Estimated by a model fitted to DFT

4H-SiC, nearest-neighbour pair of substitutional Sn on the Si site and the C monovacancy by ML-HSE06 -> binding energy with the Fermi level at mid-gap 1.42 eV
Hf0.5Zr0.5O2 in hafnia's polar orthorhombic form, with Hf and Zr in alternate (001) planes, In occupying one Zr site with an empty Hf lattice site as its nearest neighbour by surrogate HSE06 (remark: shallow levels aren't counted) -> location of ε(-1/-2) above the valence band edge 1.86 eV
bixbyite In2O3 (Ia-3), Ba on In's site next to Be on In's site by surrogate HSE06 (remark: shallow levels aren't counted) -> thermodynamic charge transition level (0/-1) from the valence band 1.56 eV
monoclinic HfO2 (P21/c), O vacancy as a nearest neighbour of Cu at an interstitial site by ML-predicted HSE06 (remark: shallow levels aren't counted) -> +3/+1 level, VBM-referenced 3.16 eV
θ-Al2O3, C at an Al site next to Cu at an Al site by estimated HSE06 -> energy lowering upon pairing, C_Al(+1) + Cu_Al(+1) → C_Al–Cu_Al(+2) 0.62 eV
α-quartz SiO2 (P3221), one Li atom in an interstitial position and interstitial H side by side by surrogate HSE06 (remark: shallow levels aren't counted) -> ε(+2/0) measured down from the conduction band edge 4.19 eV
diamond cubic Si (Fd-3m), complex of Ag in place of one Si atom and a Cr interstitial by ML-estimated HSE06 -> energy lowering upon pairing, Ag_Si(-2) + Cr_i(+1) → Ag_Si–Cr_i(-1) 1.64 eV
GaN (P63mc), vacancy-mediated Ta_Ga (V_Ga partner) with charge -1, wurtzite by ML-estimated HSE06 -> diffusion barrier 2.62 eV
rutile SnO2, Ag on Sn's site next to Zn on Sn's site by surrogate HSE06 (remark: shallow levels aren't counted) -> -3/-4 thermodynamic level (from VBM) 2.45 eV
cubic GaAs, selenium replacing an arsenic atom next to a Be_i interstitial by ML-estimated HSE06 -> binding energy (positive if they attract) (Fermi level at the conduction band's bottom) 0.3 eV
SiGe, ordered as zinc blende (the real alloy is random), nearest-neighbor pair of a Ga_Si substitution and Ag substituting for Si by ML-estimated HSE06 (remark: shallow levels aren't counted) -> thermodynamic -2/-3 level above the valence band 1.07 eV
GeO2, interstitial N atoms in the +1 charge state, α-quartz by estimated r2SCAN -> migration enthalpy 1.62 eV
ZrO2, interstitially diffusing Mo [+2], tetragonal by surrogate HSE06 -> rate-limiting migration barrier 2.05 eV